Properties predicted by machine learning for materials that may not exist (not first-principles results):

We ran ML-r²SCAN on the LaCu2/GaAs(100) interface and found that its energy per unit interface area is -1.3 J/m². We ran ML-r2SCAN+U on Cu2TiO4 (C2/c, #15) and found that its mh* is 4 m_0. We ran ML-r2SCAN+rVV10 on C12H22N2O3S (Pc, #7) and found that its enthalpy of formation is -0.3 eV per atom. We ran ML-r2SCAN+rVV10 on the K_Sn–Sn_K double antisite in K8SnN4 (Fd-3m, #227) (charge: 0) and found that its E_f (close antisite pair) is 2.6 eV. We ran ML-r2SCAN+rVV10 on the (011) surface of K2SrO2 (Ama2) and found that its valence band maximum below the vacuum level is 2.1 eV. We ran ML-r²SCAN on Pt2Sn5 (R-3m, #166) and found that its G-modulus is 27 GPa. When a TiS2(0001) (P-3m1)/SrCuAs(10-10) (P6_3/mmc) stack is calculated with ML-r2SCAN+rVV10 with HSE06 band edges, the valence band lineup (TiS2 measured from SrCuAs) is -0.5 eV. When MgZnTeS (P6_3/mcm, #193) is calculated with ML-r²SCAN, the clamped-ion dielectric permittivity ε(∞) is 6.2. When Mn3Mg3P4 (Im-3m, #229) is calculated with ML-r²SCAN, the G-modulus is 39 GPa. When CaLaNbTaO6 (Pc, #7) is calculated with ML-r2SCAN+U (remark: without LO-TO splitting), the highest optical phonon frequency at Γ is 730 cm^-1. When the (103) surface of Sr3ZrPt12 (P4/mmm) is calculated with ML-r²SCAN, the surface energy is 1.3 J/m². We ran ML-r²SCAN on Cd2SnGeN4(211) (I-4, #82) and found that its surface energy is 1.7 J/m². We ran ML-r2SCAN+rVV10 on a-SiLaOx (Si:La = 68:32) (remark: a learned potential made the glass) and found that its material density is 3.8 g/cm^3. We ran ML-r2SCAN with HSE06's shift on amorphous barium phosphorus oxide (P/(Ba+P) = 0.23) (remark: a learned potential made the glass; this method failed a lab check) and found that its predicted Eg (Tauc) is 4.5 eV. We ran ML-RPBE on Ni3TiP2(0001) (P6/mmm, #191) and found that its Ead of H using RPBE is -0.4 eV. When the Cl_i defect in BaAgPoCl (P4/nmm, #129) (in the growth regime where the defect forms most readily) is calculated with ML-r2SCAN with HSE06 band edges (remark: further charges may be stable), the formation energy with the Fermi level at midgap is 1.7 eV. When 1L-Bi2Te3 supported on Mg(10-10) is calculated with ML-r2SCAN+rVV10, the rigid work of separation is 0.8 J/m². We ran ML-HSE06 + SOC on the AlP1−xSbx (x = 0.625)/In0.3125Al0.6875As0.375P0.625 interface, (110) orientation, at the in-plane lattice constant of GaAs (remark: this method failed a lab check) and found that its conduction band lineup (In0.3125Al0.6875As0.375P0.625 measured from AlP0.375Sb0.625) is 0.3 eV. We ran ML-r2SCAN+rVV10 on a-Si–Te–Se (32 at.% Si, 48 at.% Te and 20 at.% Se) (remark: a learned potential made the glass) and found that its formation energy per atom (E_form) is -0.1 eV per atom. When TiNb2MoO10 (P2_1, #4) is calculated with ML-HSE, the predicted bandgap is 3.3 eV. We ran ML-r²SCAN on LaMgAuZn (F-43m) and found that its enthalpy of formation is -0.5 eV per atom. When Pt3P2S8 (P-3m1) is calculated with ML-HSE, the clamped-ion dielectric permittivity ε(∞) is 5.4. We ran an ML model of the study of a defect (r2SCAN, against HSE06's band edges) on the B_i defect in Al4SiC4 (P6_3mc, #186) (remark: further charges may be stable) and found that its defect formation energy at mid-gap under the most favorable growth conditions is 3.3 eV. When a dilute Rh solute in W (Pm-3n) is calculated with ML-r²SCAN, the heat of solution with respect to the pure elemental solute is 0.0 eV.